Surrogate-model predictions

ML-r²SCAN+rVV10 run on Zn(0001)/BaWO4(001) stack (remark: this method failed a lab check: a work of adhesion's change between two substrates) finished: work of separation = 0.34 J/m²
ML-r²SCAN+rVV10 run on P-31m Ta2N(10-10) on P63/mmc NiAs(10-10) finished: work of separation = 2.92 J/m²
ML-r²SCAN+rVV10 run on Fd-3m Bi2Ru2O7(111) on P63/mmc BN(0001) (remark: this method failed a lab check: work of separation) finished: work of separation = 0.44 J/m²
ML-r²SCAN+rVV10 run on I4/mmm MoSi2(110) on top of P6/mmm MgB2(0001) finished: work of separation = 4.2 J/m²
ML-r²SCAN+rVV10 run on Ag(001)/N-ended Ta2N(11−21) stack (remark: this method has passed no lab check, and failed one on pairs that react) finished: work of separation = 1.5 J/m²
ML-r²SCAN+rVV10 run on Pm-3m TmAu(100) on top of P-4m2 HgCdTe2(100) [zincblende (110)] (remark: this method failed a lab check: work of separation) finished: work of separation = 2.01 J/m²
ML-r²SCAN+rVV10 run on Fm-3m HfO2(111) on top of 4H SiC(0001)B finished: work of separation = 2.23 J/m²
ML-r²SCAN+rVV10 run on P4_2/mnm GeO2(110) on top of F-43m CdSe(110) finished: work of separation = 0.86 J/m²
ML-r²SCAN+rVV10 run on Pm-3m HoMg(100) on P6/mmm ZrB2(0001) finished: work of separation = 4.26 J/m²
ML-r²SCAN+rVV10 run on Pnma La2TiO5(100) on top of P4/nmm LaCuOSe(102) finished: work of separation = 1.46 J/m²
ML-r²SCAN+rVV10 run on Pm-3n Mo3Ge(100) on P21/c TaON(100) (remark: this method failed a lab check: work of separation) finished: work of separation = 2.44 J/m²
ML-r²SCAN+rVV10 run on P4/mmm NbRu(101) on top of P6_3/mmc PtSn(10-11) finished: work of separation = 3.3 J/m²